Surrogate-model predictions

Compound; Theory; Remark; Work of separation [J/m^2]
α-Ti3AlC2(0001) deposited on cubic ZnGa2O4(111); ML-predicted r2SCAN+rVV10; this method failed a lab check: work of separation; 3.7
orthorhombic BaPd(010) deposited on tetragonal CuAlS2(101); ML-predicted r2SCAN+rVV10; this method failed a lab check: work of separation; 1.3
tetragonal Zr2Ni(101) deposited on hexagonal Tb(10-11); ML-predicted r2SCAN+rVV10; -; 2.7
Im-3m V(110) on Cmcm Gd3NbO7(010); ML-predicted r2SCAN+rVV10; this method failed a lab check: work of separation; 1.6
orthorhombic Ir2Si(010) deposited on hexagonal ZrB2(10-11); ML-predicted r2SCAN+rVV10; -; 4.3
tetragonal Bi2O2Se(101) deposited on ε-GaSe(0001); ML-predicted r2SCAN+rVV10; -; 0.3
tetragonal FePt(101) deposited on hexagonal TaB2(10-11); ML-predicted r2SCAN+rVV10; -; 3.4
fluorite-type PtIn2(111) deposited on cubic TlBr(110); ML-predicted r2SCAN+rVV10; this method failed a lab check: work of separation; 0.6
orthorhombic Cu3Sn(021) deposited on rhombohedral Sb2Te2Se(0001); ML-predicted r2SCAN+rVV10; this method failed a lab check: work of separation; 0.5
Im-3m Mo(100) on Pm-3m Na3OCl(100); ML-predicted r2SCAN+rVV10; this method failed a lab check: work of separation; 2.3
P4/mmm MnPt(001) on Im-3m Nb(110); ML-predicted r2SCAN+rVV10; -; 4.4
trigonal Ti2O(0001) deposited on rhombohedral Fe2O3(0001); ML-predicted r2SCAN+rVV10; this method failed a lab check: work of separation; 3.8